| crystal | theory | remark | formation energy [eV/atom] |
|---|---|---|---|
| amorphous Al58Ta23Ti15Si4 oxide | ML-r²SCAN | a learned potential made the glass | -3.0 |